Estimates for ideal, clean interfaces

P-62m TaN(10-11) on Fm-3m YB12(100); surrogate r²SCAN+rVV10; W_sep 3.3 J/m²
SiSe₂ (110) [Ibam] covered by CoPt (001) [P4/mmm]; surrogate r²SCAN+rVV10 (remark: this method failed a lab check: work of separation); W_sep 1.3 J/m²
Pm-3m Ti3AlN(111) on P6/mmm AlB2(0001); surrogate r²SCAN+rVV10; W_sep 5.9 J/m²
Hf₃AlN (001) [Cmcm] covered by Pt₂Si₃ (0001) [P6₃/mmc]; surrogate r²SCAN+rVV10; W_sep 3.5 J/m²
Hf-terminated SrHfO₃ (010)–Ta (110) interface; surrogate r²SCAN+rVV10 (remark: this method failed a lab check: a work of adhesion's change between two substrates); W_sep 2 J/m²
P6/mmm AlB2(0001) on Fm-3m ZrB12(110); surrogate r²SCAN+rVV10; W_sep 3.1 J/m²
Ag₂GeO₃ (001) [P2₁2₁2₁] covered by YSi (111) [Cmcm]; surrogate r²SCAN+rVV10 (remark: this method failed a lab check: work of separation); W_sep 2.4 J/m²
Mo-terminated Mo₂B (001)–Ni (001) interface; surrogate r²SCAN+rVV10 (remark: this method has passed no lab check, and failed one on pairs that react); W_sep 4.8 J/m²